Machine-learning estimates, not calculations

diamond-cubic Ge (space group Fd-3m), O on Ge's site next to W on Ge's site by ML-predicted HSE06 → binding energy (positive if they attract) (O_Ge(0) + W_Ge(+1) → O_Ge–W_Ge(+1)) 1.69 eV
BN (space group F-43m), interstitial H next to interstitial Li by estimated HSE06 → binding energy (positive if they attract) (H_i(-1) + Li_i(+1) → H_i–Li_i(0)) 2.08 eV
antiferrodistortive SrTiO3, Cu-Cr pair (Cu_Ti–Cr_i) by ML-estimated HSE06 → binding energy (positive if they attract) (Cu_Ti(0) + Cr_i(+3) → Cu_Ti–Cr_i(+3)) 0.78 eV
wurtzite BeO, Na-Nb pair (Na_Be–Nb_Be) by surrogate HSE06 → binding energy (positive if they attract) (Na_Be(-1) + Nb_Be(+1) → Na_Be–Nb_Be(0)) 0.84 eV
alpha-Al2O3 (space group R-3c), Sn on Al's site next to interstitial Mn by estimated HSE06 (remark: shallow levels aren't counted) → transition level above valence band (-1/-2) 7.53 eV
baddeleyite (ZrO2), Ba-Si pair (Ba_Zr–Si_Zr) by ML-predicted HSE06 → binding energy (positive if they attract) (Ba_Zr(0) + Si_Zr(0) → Ba_Zr–Si_Zr(0)) 1.8 eV
hexagonal La2O3, Se-K pair (Se_O–K_i) by estimated HSE06 → binding energy (positive if they attract) (Se_O(0) + K_i(+1) → Se_O–K_i(+1)) 0.17 eV
zinc-blende SiGe (space group #216), Au-B pair (Au_Ge–B_Ge), ordered alloy by ML-HSE06 → binding energy (positive if they attract) (Fermi level at the valence band's top) 0.29 eV